Approximate values from a learned model for real and hypothetical materials (not calculations)

We ran ML-r2SCAN+rVV10 with HSE06 band edges on F on S's site in NbS3 [P21/c] (in the growth that favours it most) (remark: further charges may be stable) and found that its formation energy with Fermi level at valence band top (charge -1) is 1.64 eV.

When interstitial H in BaSe2As2 [P21/c] (in the growth that favours it most) is calculated with ML-r2SCAN+rVV10 with HSE06 band edges (remark: further charges may be stable), the formation energy with Fermi level at valence band top (charge -1) is 2.63 eV.

We ran ML-r2SCAN with HSE06 band edges on Ti$_{Ta}$ in magnesium tantalate (MgTa$_{2}$O$_{6}$) [P$\bar{3}$1m] (in the growth that favours it most) (remark: further charges may be stable) and found that its formation energy with Fermi level at valence band top (charge -1) is 2.78 eV.

When Cl$_{S}$ in CuIr$_{2}$SeS$_{5}$ [C2/m] (in the growth that favours it most) is calculated with ML-r2SCAN with HSE06 band edges (remark: further charges may be stable), the formation energy with Fermi level at valence band top (charge -1) is 2.25 eV.

We ran ML-r2SCAN+rVV10 with HSE06 band edges on substitutional vanadium on the Mg site in magnesium antimonide (Mg$_{3}$Sb$_{2}$) [P$\bar{3}$m1] (in the growth that favours it most) (remark: further charges may be stable) and found that its formation energy with Fermi level at valence band top (charge -1) is 1.60 eV.

We ran ML-r2SCAN with HSE06 band edges on F$_{i}$ in Rb$_{2}$NbF$_{7}$ [C2/c] (in the growth that favours it most) (remark: further charges may be stable) and found that its formation energy with Fermi level at valence band top (charge -1) is 4.34 eV.

We ran ML-r2SCAN with HSE06 band edges on N$_{O}$ in CaMgP$_{3}$O$_{2}$N$_{5}$ [P2$_{1}$/c] (in the growth that favours it most) (remark: further charges may be stable) and found that its formation energy with Fermi level at valence band top (charge -1) is 3.30 eV.

We ran ML-r2SCAN+rVV10 with HSE06 band edges on Cr$_{Po}$ in RbCrPo$_{2}$ [P$\bar{1}$] (in the growth that favours it most) (remark: further charges may be stable) and found that its formation energy with Fermi level at valence band top (charge -1) is 2.36 eV.